A fitted model's guesses for materials that may not exist (not first-principles results).

When Tl2NiF7 (C2/c) is calculated with ML-r2SCAN, the formation energy is -2.0 eV/atom.

When tetragonal CdSnP₂(101) grown on β-SiB₃(110), coincidence cell 2 is calculated with ML-r²SCAN+rVV10 with HSE06 band edges, the valence offset (film less substrate) is 0.5 eV.